Task: estimate the ML-r²SCAN+rVV10 result for Ta0.73Zr0.15Ge0.12O2.36 glass (remark: a learned potential made the glass).
Answer: formation energy -2.97 eV/atom

Q: What does ML-r²SCAN give for amorphous Fe68B23Co9 (remark: a learned potential made the glass)?
A: The formation energy is 0.01 eV/atom.